# Values estimated by a neural network for materials that may not exist

1. Nb2As2Ir2Ru [R3m]: ML-r2SCAN mean electron mass 0.33 electron masses
2. amorphous Ga8Zn12Se80: ML-r2SCAN with HSE06's shift (remark: a learned potential made the glass; this method failed a lab check) estimated Tauc gap 1.35 eV